Rough figures, taken from calculations and perturbed at random

ferroelectric orthorhombic HfO2, C_O-V_O complex; approximate HSE06; binding energy (Fermi level at mid-gap) 1.69 eV